Rough figures, taken from calculations and perturbed at random

According to approximate HSE06, a complex of the C_Si substitutional defect and a vacancy on the Si sublattice at nearest-neighbour separation in zinc-blende SiC (remark: C_Si–v_Si(+1) can rearrange into a lower defect; C_Si–v_Si can rearrange into a lower defect; v_Si(+1) can rearrange into a lower defect; v_Si can rearrange into a lower defect) has a binding energy for E_F pinned at the valence band's top of 0.83 eV.